Learned estimates of DFT results for possibly hypothetical materials (not calculations):

Within ML-DFT-r2SCAN, Ru₆V₇B₈ (P6/m, no. 175) is found to have a lowest Drude plasma frequency of 1.75 eV.
ScZrHf₃Te₂N (P321, no. 150) was studied in ML-DFT-r2SCAN, where its lowest Drude plasma frequency equals 1.78 eV.